Estimated by a model fitted to DFT

crystal	functional	remark	result
hexagonal Cd(10-10)/tetragonal ZnGeAs<sub>2</sub>(110) junction	estimated r2SCAN+rVV10	this method failed a lab check: work of separation	work per unit area to separate the interface into two free surfaces 1 J/m^2
γ-Ni(100)/orthorhombic perovskite YScO<sub>3</sub>(001) junction	estimated r2SCAN+rVV10	this method failed a lab check: work of separation	work per unit area to separate the interface into two free surfaces 1.9 J/m^2
P42/mnm TiO2(100) on Pm-3m CsAu(100)	estimated r2SCAN+rVV10	-	work per unit area to separate the interface into two free surfaces 0.5 J/m^2
tetragonal TaO<sub>2</sub>(100)/orthorhombic ScGe(010) junction	estimated r2SCAN+rVV10	-	work per unit area to separate the interface into two free surfaces 1.5 J/m^2
body-centered cubic W(110)/rhombohedral AlF<sub>3</sub>(10-14) junction	estimated r2SCAN+rVV10	this method failed a lab check: work of separation	work per unit area to separate the interface into two free surfaces 0.8 J/m^2
tetragonal NbPd<sub>3</sub>(001)/orthorhombic CuSbS<sub>2</sub>(001) junction	estimated r2SCAN+rVV10	this method failed a lab check: work of separation	work per unit area to separate the interface into two free surfaces 2.4 J/m^2
orthorhombic ZrGe<sub>2</sub>(021)/hexagonal YGa<sub>2</sub>(0001) junction	estimated r2SCAN+rVV10	-	work per unit area to separate the interface into two free surfaces 2.6 J/m^2
hexagonal La(0001)/orthorhombic Al<sub>2</sub>TiO<sub>5</sub>(011) junction	estimated r2SCAN+rVV10	this method failed a lab check: work of separation	work per unit area to separate the interface into two free surfaces 1.3 J/m^2
Pnnm NiSb2(010) on P4/mmm MnIr(110)	estimated r2SCAN+rVV10	-	work per unit area to separate the interface into two free surfaces 2.6 J/m^2
tetragonal FePt(100)/orthorhombic Sb<sub>2</sub>S<sub>3</sub>(100) junction	estimated r2SCAN+rVV10	this method failed a lab check: work of separation	work per unit area to separate the interface into two free surfaces 2.2 J/m^2
cubic Nb<sub>3</sub>Ge(100)/rhombohedral LaAlO<sub>3</sub>(11-20) junction	estimated r2SCAN+rVV10	this method failed a lab check: work of separation	work per unit area to separate the interface into two free surfaces 1.9 J/m^2
hexagonal Ti<sub>2</sub>AlC(0001)/trigonal HfTe<sub>2</sub>(0001) junction	estimated r2SCAN+rVV10	-	work per unit area to separate the interface into two free surfaces 1.9 J/m^2
hexagonal Tc(0001)/hexagonal Tb(10-11) junction	estimated r2SCAN+rVV10	-	work per unit area to separate the interface into two free surfaces 3.5 J/m^2
B-terminated MgB<sub>2</sub>(10−14) (aluminium diboride type) covered by Ni(111)	estimated r2SCAN+rVV10	this method has passed no lab check, and failed one on pairs that react	reversible work per unit area to separate the interface into two free surfaces 3.2 J/m^2
cubic FeNi<sub>3</sub>(100)/monoclinic Ta<sub>2</sub>O<sub>5</sub>(110) junction	estimated r2SCAN+rVV10	this method failed a lab check: work of separation	work per unit area to separate the interface into two free surfaces 1.5 J/m^2
orthorhombic Ti<sub>6</sub>Ge<sub>5</sub>(010)/tetragonal TaRu(101) junction	estimated r2SCAN+rVV10	-	work per unit area to separate the interface into two free surfaces 3.6 J/m^2
L12 ScRh<sub>3</sub>(110)/SiO<sub>2</sub>(100) [P4<sub>1</sub>2<sub>1</sub>2] junction	estimated r2SCAN+rVV10	this method failed a lab check: work of separation	work per unit area to separate the interface into two free surfaces 2.8 J/m^2
cubic perovskite KTaO<sub>3</sub>(110)/cubic SiC<sub>2</sub>N<sub>4</sub>(110) junction	estimated r2SCAN+rVV10	-	work per unit area to separate the interface into two free surfaces 0.7 J/m^2
monoclinic Ta<sub>2</sub>Te<sub>3</sub>(20-1)/tetragonal Na<sub>2</sub>HgO<sub>2</sub>(001) junction	estimated r2SCAN+rVV10	this method failed a lab check: work of separation	work per unit area to separate the interface into two free surfaces 0.3 J/m^2
RuO<sub>2</sub>(110) (rutile type) covered by Sn(100)	estimated r2SCAN+rVV10	this method has passed no lab check, and failed one on pairs that react	reversible work per unit area to separate the interface into two free surfaces 1.7 J/m^2
TiAl-terminated Ti<sub>3</sub>AlN(111) (antiperovskite type) covered by Ca(111)	estimated r2SCAN+rVV10	this method has passed no lab check, and failed one on pairs that react	reversible work per unit area to separate the interface into two free surfaces 2.1 J/m^2
hexagonal Nb<sub>5</sub>N<sub>6</sub>(10-10)/tetragonal TmOI(001) junction	estimated r2SCAN+rVV10	this method failed a lab check: work of separation	work per unit area to separate the interface into two free surfaces 0.9 J/m^2
rhombohedral KErS<sub>2</sub>(0001)/hexagonal Al<sub>5</sub>C<sub>3</sub>N(0001) junction	estimated r2SCAN+rVV10	-	work per unit area to separate the interface into two free surfaces 0.3 J/m^2
cubic YIr<sub>2</sub>(100)/cubic LiBr(110) junction	estimated r2SCAN+rVV10	this method failed a lab check: work of separation	work per unit area to separate the interface into two free surfaces 0.8 J/m^2
R-3m Sr2NBr(10-14) on R3m BaTiO3(11-20)	estimated r2SCAN+rVV10	-	work per unit area to separate the interface into two free surfaces 0.8 J/m^2
cubic Ta<sub>3</sub>Al<sub>2</sub>C(100)/P-Ti<sub>3</sub>AlC(111) junction	estimated r2SCAN+rVV10	-	work per unit area to separate the interface into two free surfaces 4.3 J/m^2
face-centered cubic Pt(111)/cubic K<sub>2</sub>SiF<sub>6</sub>(111) junction	estimated r2SCAN+rVV10	this method failed a lab check: work of separation	work per unit area to separate the interface into two free surfaces 0.4 J/m^2
cubic C(100)/rhombohedral BaNiF<sub>6</sub>(10-10) junction	estimated r2SCAN+rVV10	-	work per unit area to separate the interface into two free surfaces 0.9 J/m^2
hexagonal Tm(0001)/pyrite-type PdSb<sub>2</sub>(111) junction	estimated r2SCAN+rVV10	-	work per unit area to separate the interface into two free surfaces 3.3 J/m^2
tetragonal Hf<sub>2</sub>Ge(112)/hexagonal Hf<sub>2</sub>S(0001) junction	estimated r2SCAN+rVV10	-	work per unit area to separate the interface into two free surfaces 3.6 J/m^2
Pmmn RuB2(001) on I4/mcm TiSb2(110)	estimated r2SCAN+rVV10	-	work per unit area to separate the interface into two free surfaces 3 J/m^2
tetragonal AlGaAs<sub>2</sub>(112) [zincblende (110)]/orthorhombic CaZrO<sub>3</sub>(100) junction	estimated r2SCAN+rVV10	-	work per unit area to separate the interface into two free surfaces 1.6 J/m^2